Surrogate-model predictions

{"formula": "AgMg(110) on Ta-ended TaN(10−11) (tungsten carbide structure)", "xc": "surrogate r2SCAN+rVV10", "remark": "this method has passed no lab check, and failed one on pairs that react", "work of separation W_sep [J m-2]": 2.8}
{"formula": "I4/mmm TiAl3(001) on I41md TaP(001)", "xc": "surrogate r2SCAN+rVV10", "work of separation W_sep [J m-2]": 4.5}